A fitted model's guesses for materials that may not exist (not calculations)

According to ML-r2SCAN+rVV10, the YVO₄(110)–Rh(001) interface (remark: this method failed a lab check) has a work of separation of 1.26 J/m².
According to ML-r2SCAN+rVV10, the ThO₂(111)–TiAl(101) interface (remark: this method failed a lab check) has a work of separation of 1.28 J/m².
At the ML-r2SCAN+rVV10 level, the B-ended HfB₂(0001)–NiAl(110) interface (remark: this method failed a lab check) shows a work of separation of 4.06 J/m².
At the ML-r2SCAN+rVV10 level, La(001) on TaN-ended Ta2N(11−21) (ε-Fe2N structure) (remark: this method failed a lab check) shows a work of separation of 2.60 J/m².
At the ML-r2SCAN+rVV10 level, the TaC(110)–Os(0001) interface (remark: this method failed a lab check) shows a work of separation of 5.26 J/m².
At the ML-r2SCAN+rVV10 level, Al3Sc(111) on O-ended PdCoO2(0001) (delafossite structure) (remark: this method failed a lab check) shows a work of separation of 4.22 J/m².
According to ML-r2SCAN+rVV10, the C49-type TiSi₂(001)–V(110) interface (remark: this method failed a lab check) has a work of separation of 4.57 J/m².
According to ML-r2SCAN+rVV10, the LaGaO₃(100)–K(110) interface (remark: this method failed a lab check) has a work of separation of 0.71 J/m².